Estimates for ideal, clean interfaces

We ran ML-estimated r2SCAN+rVV10 on the interface between V (110) and CaTiO3 (100) (remark: this method failed a lab check: a work of adhesion's change between two substrates) and found that its interfacial cleavage energy is 2.47 J/m2.